Q: What does ML-DFT-r2SCAN give for orthorhombic Y₃Zn₂ intermetallic (Pnma)?
A: The bulk resistivity at room temperature is 159 μΩ cm.